Estimates, from a fitted model

Columns: ML-estimated phonon thermal conductivity [W/mK]; ML-estimated volume per atom [Å³]
Co9Pd0.9Si0.1, 8.9, 11.58
Ce0.91Fe4Sb11.27P0.7, 1.64, 21.8
Eu0.24Ca0.72Fe4Sb11.94, 1.45, 22.6
Al2 Mg2 Yb1, 4.94, 22.5
Ge2 P3 Si1, 11.1, 20.6
Cu2 Sn1, 1.45, 15.44
In3 La1 Te6, 0.67, 32.9
NbCoBi, 4.58, 18.46